Approximate values from a learned model for materials that may not exist (not simulated directly):

Compound & Space group & System & Theory & Remark & Result \\
\hline
amorphous Co69Sr31 oxide & - & - & ML-r2SCAN+rVV10 & a learned potential made the glass & density 5.09 g/cm³ \\
ZnInGaS$_{4}$ & I$\bar{4}$, no. 82 & - & ML-r2SCAN meta-GGA & - & bulk modulus 43.4 GPa \\
ML PtTe$_{2}$ in contact with Sb (01$\bar{1}$2) & - & - & ML-r2SCAN+rVV10 & - & unrelaxed work of separation 0.41 J/m² \\
Tc3Ag on amorphous SiO2 & - & - & ML-r2SCAN meta-GGA & a learned potential made the glass & unrelaxed work of separation 0.54 J/m² \\
Ca2BeBi2 & Cmc21 & - & ML-r2SCAN+rVV10 & without LO-TO splitting & highest zone-center phonon 419 cm-1 \\
Zr & P6/mmm, no. 191 & isolated Mg impurity & ML-r2SCAN meta-GGA & - & heat of solution from its element 0.26 eV \\
Ti$_{2}$AlC (0001)/MgS (100), fit 2 & - & - & ML-r2SCAN+rVV10 & this method failed a lab check & work of separation 1.71 J/m² \\
Hf$_{0.66}$Zr$_{0.23}$Y$_{0.11}$O$_{1.945}$ glass & - & - & ML-r2SCAN+rVV10 & a learned potential made the glass & density 8.14 g/cm³ \\
Rb$_{3}$As & P6$_{3}$/mmc, no. 194 & - & ML-r2SCAN meta-GGA & - & mean lattice thermal conductivity with one isotope of each element at 300 K by the Boltzmann equation in r2SCAN 0.52 W/(m K) \\
hexagonal NbN (10$\bar{1}$1)/ScNiSb (110) & - & - & ML-r2SCAN+rVV10 & this method failed a lab check & work of separation 2.92 J/m² \\
Ga$_{0.59}$Zr$_{0.21}$Zn$_{0.2}$O$_{1.505}$ glass & - & - & ML-r2SCAN meta-GGA & a learned potential made the glass & static dielectric constant 14.2 \\
amorphous SiO2/HfO2 with an oxide layer of 75% Li and 25% Gd & - & - & ML-r2SCAN meta-GGA & a learned potential made the glass; this method failed a lab check; the HfO2 is largely crystalline & threshold shift -0.772 V \\
Zr$_{2}$Rh/AlN (0001) Schottky contact & - & - & ML-r2SCAN meta-GGA & - & interface energy 1.37 J/m² \\
LiSiC$_{2}$ & P$\bar{4}$n2, no. 118 & - & ML-r2SCAN meta-GGA & without LO-TO splitting & highest zone-center phonon 1344 cm-1 \\
SrTa2V2O11 & Cm & - & ML-HSE06 hybrid DFT & - & electronic permittivity 3.87 \\
Ga$_{2}$Te$_{5}$ (100) covered by KAlF$_{4}$ (001) & - & - & ML-r2SCAN+rVV10 with HSE06 band edges & - & valence offset (film less substrate) -2.09 eV \\